{"compound": "Cs13La3I2Br2Cl18", "space_group": "P21/c, no. 14", "method": "ML-r2SCAN+rVV10 shifted to the HSE06 gap", "birefringence value (Δn) at λ = 589 nm": 0.009}
{"compound": "LuMn2O5", "space_group": "Pbam, no. 55", "method": "ML-r2SCAN+U", "Debye temperature θ_D from the average phonon frequency [K]": 746}